Estimated by a model fitted to DFT

## wurtzite beryllium oxide (space group P6$_{3}$mc, hexagonal), complex formed by substitutional S on the O site and substitutional B on the Be site
surrogate HSE results
complex binding energy (B$_\text{Be}^{-4}$ + S$_\text{O}^{0}$ ⇌ (B$_\text{Be}$-S$_\text{O}$)$^{-4}$, energy released on pairing): 1.59 eV

## tetragonal rutile tin dioxide, complex formed by a native O interstitial and substitutional Li on the Sn site
estimated HSE results
complex binding energy (Li$_\text{Sn}^{+1}$ + O$_\text{i}^{+1}$ ⇌ (Li$_\text{Sn}$-O$_\text{i}$)$^{+2}$, energy released on pairing): 2.21 eV

## monoclinic zirconia, complex formed by N in an interstitial position and substitutional Ga on the Zr site
ML-HSE results
complex binding energy (Fermi level at the host's own trapped hole's level, energy released on pairing): 1.65 eV

## sphalerite zinc telluride, complex formed by substitutional Zr on the Zn site and substitutional Sn on the Zn site
estimated HSE results
complex binding energy (n-type limit, E$_{F}$ = E$_{c}$, energy released on pairing): 0.25 eV

## c-indium oxide, complex formed by N in an interstitial position and substitutional Lu on the In site
ML-HSE results
complex binding energy (Lu$_\text{In}^{0}$ + N$_\text{i}^{+2}$ ⇌ (Lu$_\text{In}$-N$_\text{i}$)$^{+2}$, energy released on pairing): 0.2 eV

## molybdenite (molybdenum disulfide) (space group P6$_{3}$/mmc, hexagonal), complex formed by substitutional Y on the Mo site and substitutional Al on the Mo site
ML-estimated HSE results
complex binding energy (Al$_\text{Mo}^{-2}$ + Y$_\text{Mo}^{-2}$ ⇌ (Al$_\text{Mo}$-Y$_\text{Mo}$)$^{-4}$, energy released on pairing): -0.99 eV

## germanium-I, complex formed by O in an interstitial position and Co in an interstitial position
surrogate HSE results
complex binding energy (Co$_\text{i}^{+1}$ + O$_\text{i}^{0}$ ⇌ (Co$_\text{i}$-O$_\text{i}$)$^{+1}$, energy released on pairing): 0.35 eV

## cubic Sc2O3 (space group Ia-3), B on Sc's site next to a vacancy of O
ML-predicted HSE results
complex binding energy (B$_\text{Sc}^{0}$ + v$_\text{O}^{0}$ ⇌ (B$_\text{Sc}$-v$_\text{O}$)$^{0}$, energy released on pairing): 0.65 eV

## alpha-quartz silica (space group P3$_{2}$21, trigonal), complex formed by Cr in an interstitial position and substitutional As on the Si site
ML-HSE results
complex binding energy (As$_\text{Si}^{0}$ + Cr$_\text{i}^{+1}$ ⇌ (As$_\text{Si}$-Cr$_\text{i}$)$^{+1}$, energy released on pairing): 2.4 eV

## MgO (space group Fm-3m), Ca on Mg's site next to P on O's site
ML-HSE results
complex binding energy (Ca$_\text{Mg}^{0}$ + P$_\text{O}^{0}$ ⇌ (Ca$_\text{Mg}$-P$_\text{O}$)$^{0}$, energy released on pairing): 0.07 eV

## baddeleyite-type hafnium oxide, complex formed by a native Hf interstitial and substitutional Si on the Hf site
ML-HSE results
complex binding energy (Si$_\text{Hf}^{-1}$ + Hf$_\text{i}^{+1}$ ⇌ (Si$_\text{Hf}$-Hf$_\text{i}$)$^{0}$, energy released on pairing): 2.86 eV

## diamond (carbon), complex formed by a native C interstitial and an O substitutional
surrogate HSE results
complex binding energy (O$_\text{C}^{-1}$ + C$_\text{i}^{-1}$ ⇌ (O$_\text{C}$-C$_\text{i}$)$^{-2}$, energy released on pairing): 4.83 eV

## 3C-SiC (space group F-43m), S on C's site next to interstitial O
ML-estimated HSE results
complex binding energy (neutral pair from neutral constituents, energy released on pairing): 0.07 eV

## romarchite (tin monoxide), complex formed by substitutional Y on the Sn site and substitutional Be on the Sn site
estimated HSE results
complex binding energy (Be$_\text{Sn}^{-2}$ + Y$_\text{Sn}^{+1}$ ⇌ (Be$_\text{Sn}$-Y$_\text{Sn}$)$^{-1}$, energy released on pairing): 0.78 eV

## wurtzite gallium nitride, complex formed by a native Ga interstitial and substitutional Be on the Ga site
ML-estimated HSE results
complex binding energy (n-type limit, E$_{F}$ = E$_{c}$, energy released on pairing): 2.3 eV

## wurtzite aluminum nitride (space group P6$_{3}$mc, hexagonal), complex formed by Na in an interstitial position and substitutional Hf on the Al site
estimated HSE results
complex binding energy (neutral pair from neutral constituents, energy released on pairing): 1.45 eV

## beta-gallium oxide, complex formed by a Ga-on-O antisite and substitutional F on the O site
ML-HSE results
complex binding energy (F$_\text{O}^{+1}$ + Ga$_\text{O}^{+1}$ ⇌ (F$_\text{O}$-Ga$_\text{O}$)$^{+2}$, energy released on pairing): -0.02 eV

## InGaZnO4 (space group P2/m), Ag on Zn's site next to Lu on Ga's site, an ordered alloy
estimated HSE results
complex binding energy (Ag$_\text{Zn}^{0}$ + Lu$_\text{Ga}^{0}$ ⇌ (Ag$_\text{Zn}$-Lu$_\text{Ga}$)$^{0}$, energy released on pairing): 0.13 eV

## cuprous oxide (Cu$_{2}$O) (space group Pn-3m, cubic), complex formed by Na in an interstitial position and Cr in an interstitial position
ML-predicted HSE results
complex binding energy (Cr$_\text{i}^{+1}$ + Na$_\text{i}^{+1}$ ⇌ (Cr$_\text{i}$-Na$_\text{i}$)$^{+2}$, energy released on pairing): -0.39 eV

## wurtzite zinc oxide, complex formed by substitutional N on the O site and substitutional Ba on the Zn site
ML-estimated HSE results
complex binding energy (neutral pair from neutral constituents, energy released on pairing): 0.15 eV

## rhombohedral LaAlO3 (space group R-3c), La on Al's site next to interstitial H
estimated HSE results
complex binding energy (La$_\text{Al}^{0}$ + H$_\text{i}^{-1}$ ⇌ (La$_\text{Al}$-H$_\text{i}$)$^{-1}$, energy released on pairing): 0.43 eV

## HfZrO4 (space group Pc), Li on Hf's site next to P on O's site, an ordered alloy
ML-predicted HSE results
complex binding energy (Fermi level at the host's own trapped hole's level, energy released on pairing): 2.26 eV

## θ-Al2O3 (space group C2/m), vacancy of Al next to interstitial C
surrogate HSE results
complex binding energy (v$_\text{Al}^{-3}$ + C$_\text{i}^{-2}$ ⇌ (v$_\text{Al}$-C$_\text{i}$)$^{-5}$, energy released on pairing): -1.56 eV

## diamond cubic silicon, complex formed by a native Si interstitial and Ni in an interstitial position
ML-HSE results
complex binding energy (Ni$_\text{i}^{0}$ + Si$_\text{i}^{0}$ ⇌ (Ni$_\text{i}$-Si$_\text{i}$)$^{0}$, energy released on pairing): 0.79 eV